Machine-learning estimates, not calculations

| crystal | symmetry | case | method | remark | result |
|---|---|---|---|---|---|
| alpha-quartz GeO2 | - | one Co atom in an interstitial position immediately neighbouring P occupying one Ge site | estimated HSE06 | shallow levels aren't counted | energy of the +2/0 transition above the valence band top 3.94 eV |
| rutile tin dioxide | - | vanadium interstitial complexed with Cu on the Sn site | surrogate HSE06 | shallow levels aren't counted | (-/0) charge transition level above the VBM 2.63 eV |
| zinc-blende InP | - | Be_In-Ga_P pair | ML-HSE06 | shallow levels aren't counted | thermodynamic charge transition level (+3/+1) from the valence band 0.41 eV |
| 4H-SiC | - | nearest-neighbor pair of interstitial carbon and fluorine at a carbon site | ML-estimated HSE06 | shallow levels aren't counted | ε(+1/0) above the valence band maximum 2.19 eV |
| α-Al2O3 | R-3c | Fe_Al-V_O pair | surrogate HSE06 | shallow levels aren't counted | E(+2/+1) − E_VBM 2.54 eV |
| hexagonal La2O3 | - | vacant La site next to an extra, interstitial Be atom | ML-HSE06 | shallow levels aren't counted | thermodynamic charge transition level (+2/+1) from the valence band 0.62 eV |
| bulk hexagonal BN | - | Ca on B's site next to Mg on B's site | surrogate HSE06 | shallow levels aren't counted | thermodynamic charge transition level (+1/0) from the valence band 1.34 eV |
| HfZrO4 | Pc | Lu on Hf's site next to a vacancy of O, an ordered alloy | estimated HSE06 | shallow levels aren't counted | location of ε(+1/0) above the valence band edge 3.93 eV |